Surrogate-model predictions

At the ML-estimated HSE06 level, the Ge_Al-Li_i pair in wurtzite AlN (space group P63mc) shows a binding energy, neutral complex from neutral partners of 2.49 eV.
According to estimated HSE06, Sr occupying one Hf site adjacent to Al occupying one Hf site in monoclinic HfO2 has a binding energy in the neutral charge state of 1.73 eV.
According to ML-estimated HSE06, a complex of Ga at a site normally held by C and the Mg-on-C substitution at nearest-neighbour separation in diamond (C) has a fixed-charge binding energy for Ga_C(-1) + Mg_C(+1) → Ga_C–Mg_C(0) of 4.27 eV.
According to ML-HSE06, Li on Zr's site next to interstitial Cr in ZrSiO4 (space group I41/amd) has a Fermi-level-dependent binding energy at the valence band's top of 1.78 eV.
At the ML-estimated HSE06 level, one Be atom in an interstitial position and Sb at a site normally held by Si on neighbouring sites in 4H-SiC (space group P63mc) shows a Fermi-level-dependent binding energy at the conduction band's bottom of 0.27 eV.
According to estimated HSE06, O(i)^-2 in wurtzite GaN has a kinetic barrier to long-range diffusion of 1.73 eV.
According to ML-predicted r2SCAN, S_i(0) in ZrO2 (space group P42/nmc) (tetragonal) has a migration barrier of 0.97 eV.
According to ML-estimated HSE06, an oxygen interstitial beside beryllium at a gallium site in zinc-blende GaSb has a binding energy (positive if they attract) (Fermi level at the valence band's top) of 0.33 eV.
At the ML-predicted HSE06 level, Br on O's site next to Ga on Si's site in hafnon, HfSiO4 shows a binding energy of the +3 complex of 1.42 eV.
At the estimated HSE06 level, a complex of Li at a B site and O in place of one N atom in BN (space group F-43m) (remark: shallow levels aren't counted) shows an energy of the 0/-1 transition below the conduction band bottom of 4.78 eV.
At the surrogate HSE06 level, the Mg-on-La substitution adjacent to Zn substituting for La in hexagonal La2O3 (space group P-3m1) (remark: shallow levels aren't counted) shows a ε(-2/-4) − E_V of 4.91 eV.
According to ML-HSE06, a nearest-neighbor pair of a Cu atom at an interstitial site and Ca in place of one Si atom in alpha-quartz SiO2 has an association energy for Ca_Si(-2) + Cu_i(-1) → Ca_Si–Cu_i(-3) of -0.25 eV.
According to ML-HSE06, an extra O atom between lattice sites and the Ca-on-Zn substitution side by side in wurtzite ZnO has an association energy for Ca_Zn(0) + O_i(+2) → Ca_Zn–O_i(+2) of 0.36 eV.
At the ML-estimated HSE06 level, the nearest-neighbour configuration of the Cl-on-O substitution and F at a site normally held by N in sinoite (Si2N2O) shows a binding energy of the +3 complex of -0.98 eV.
According to ML-predicted r2SCAN, Fe migration by the interstitial mechanism in TiO2 (space group P42/mnm) (rutile, charge +2) has an activation energy for migration of 1.45 eV.
According to surrogate HSE06, the Sr_Al substitutional defect paired with substitutional Cd on the Al site at nearest-neighbour distance in θ-Al2O3 (space group C2/m) has a reaction energy gain for Cd_Al(+1) + Sr_Al(+1) → Cd_Al–Sr_Al(+2) of 0.3 eV.